Neural-network predictions for known or invented materials

- Hf6Ga2SbCl3O12 (Ama2): ML-r2SCAN shifted to the HSE06 gap ideal PCE at 0.5 μm absorber thickness (direct transitions only) 9.4 %
- monoclinic HfRu₂B (P2₁/c): ML-r2SCAN ρ0λ along the best axis 13.2 ×10⁻¹⁶ Ω m²
- trigonal Fe₂Al₄O₉ (P3̄c1), Mg interstitial defect: ML-r2SCAN, against HSE06's band edges trap depth of the deepest defect level, relative to the nearest band edge 1.11 eV
- cubic SrBaAl₄ (F4̄3m): ML-r2SCAN universal anisotropy 0.036